crystal; symmetry; case; method; remark; result
CoSiTe (010) surface; No. 61; -; an ML model of the study of adsorption in HSE06 (starting from r2SCAN's structures); -; hydrogen adsorption energy calculated with the HSE06 hybrid functional -0.3 eV
Zn₀.₆₈₇₅Cd₀.₃₁₂₅S/Zn₀.₈₁₂₅Cd₀.₁₈₇₅S₀.₃₁₂₅Se₀.₆₈₇₅ interface on GaAs(001); -; -; ML-HSE06 with spin–orbit coupling; this method failed a lab check; valence band offset E_v(Zn₀.₆₈₇₅Cd₀.₃₁₂₅S) − E_v(Zn₀.₈₁₂₅Cd₀.₁₈₇₅S₀.₃₁₂₅Se₀.₆₈₇₅) -0.4 eV
BaMgF₄ (100) surface; No. 4; -; ML-r2SCAN; -; IP 7.8 eV
Ba5LaLu2Mo2N10; P-1; -; ML-r2SCAN; -; hole effective mass 4 m_0
Fe₂TeSe₂; No. 109; Pd_Fe center, growth conditions giving the lowest defect formation energy; ML-r2SCAN+rVV10 with HSE06 band edges; further charges may be stable; defect formation energy at mid-gap 1.2 eV
GaAs₀.₉₃₇₅Sb₀.₀₆₂₅/ZnSe interface on GaAs(001); -; -; ML-HSE06 with spin–orbit coupling; this method failed a lab check; valence band offset E_v(GaAs₀.₉₃₇₅Sb₀.₀₆₂₅) − E_v(ZnSe) 1.0 eV
CoRh₂Sb₄; No. 166; -; ML-r2SCAN; -; formation energy per atom -0.3 eV/atom
Bi₆SeO₁₂; No. 148; Oᵢ center; ML-r2SCAN+rVV10 with HSE06 band edges; further charges may be stable; charge-state transition level (0/-) referenced to the VBM 1.1 eV